amorphous 68.2Al2O3-18.7La2O3-13.1TiO2 (mol%) | ML-r²SCAN+rVV10 (remark: a learned potential made the glass) | volumetric mass density 4.03 g/cm3
amorphous 46Al2O3-34Y2O3-14Ta2O5-6B2O3 (mol%) | ML-r²SCAN with HSE06's shift (remark: a learned potential made the glass; this method failed a lab check) | predicted Tauc bandgap Eg 5.30 eV
cobalt containing dissolved iodine at 500 kelvin | ML-r2SCAN | grain boundary segregation free energy -1.28 eV
BeCN2 (space group C2/c) | ML-r2SCAN | optical dielectric constant calculated with r2SCAN 3.64
Pt(111) on N-ended Ta2N(11−21) (ε-Fe2N structure) | ML-r²SCAN+rVV10 (remark: this method failed a lab check) | work of separation (WoS) 3.21 J m-2
VPt2 deposited on β-Ga2O3(001) | ML-r²SCAN with HSE06 band edges (remark: this method failed a lab check) | n-type SBH 0.41 eV
Y4AsS2 (space group Cmcm), (021) slab | ML-r²SCAN+rVV10 | WF 3.19 eV
IrO2(110) contact to 1L-antimonene | ML-r²SCAN+rVV10 | unrelaxed work of separation W_sep 2.43 J m-2